Estimated by a model fitted to DFT

{"compound": "GaSe(0001) [P6̄m2] with a LiPd(101̄1) [P6̄m2] overlayer", "method": "ML-predicted r2SCAN+rVV10", "remark": "this method failed a lab check: work of separation", "interfacial work of separation [J m-2]": 0.9}
{"compound": "Cmcm Nb2B3(010) on Fm-3m RbCl(100)", "method": "ML-predicted r2SCAN+rVV10", "remark": "this method failed a lab check: work of separation", "interfacial work of separation [J m-2]": 0.4}